crystal & symmetry & system & functional & remark & result \\
\hline
Cmc21 Ca3Ti2O7(100) on I-42d CuAlS2(101) & - & - & ML-r2SCAN+rVV10 with HSE06 band edges & - & valence offset (film less substrate) -1.44 eV \\
Ca$_2$GdC$_2$O$_6$F$_3$ & Pbcn & at 300 K & ML-r²SCAN & - & isotopically pure lattice thermal conductivity 1.71 W/(m K) \\
AgCd$_3$PdAs$_3$O$_{12}$ & C2/c & (10-2) facet & ML-r2SCAN+rVV10 & - & ionization energy 5.85 eV \\
Ru$_3$Y$_4$O$_{12}$ & P-1 & - & ML-r²SCAN & - & static dielectric constant 18.4 \\
P6$_3$/mmc Er(0001)/Fd-3m MgAl$_2$O$_4$(110) contact & - & - & ML-r2SCAN+rVV10 with HSE06 band edges & this method failed a lab check; 4f levels left out & electron barrier 2.40 eV \\
Be$_3$CdSe$_4$ & P-43m & (110) facet & ML-r²SCAN & - & surface energy 0.41 J/m² \\
amorphous Si-Y-O-N (cation ratio Si:Y = 81:19, N/(N+O) = 0.37) & - & - & ML-r²SCAN & a learned potential made the glass & estimated gap with tail states 3.56 eV \\
praseodymium oxychloride & I-42m & - & ML-HSEsol & - & formation energy -3.28 eV per atom \\
amorphous Zr$_{0.68}$Nb$_{0.27}$La$_{0.05}$O$_x$ & - & - & ML-r2SCAN+rVV10 & a learned potential made the glass & density 5.35 g/cm³ \\
Li$_5$Na$_3$Cs$_2$Se$_5$ & P1 & - & ML-r²SCAN & - & electronic permittivity 3.88 \\
graphite/monolayer MoSSe (Se side down) contact & - & - & ML-r2SCAN+rVV10 with HSE06 band edges & this method failed a lab check & electron barrier 0.88 eV \\
Im-3m Li(110) on P63/mmc MnSb(10-11) & - & - & ML-r2SCAN+rVV10 & this method failed a lab check & work of separation 1.73 J/m² \\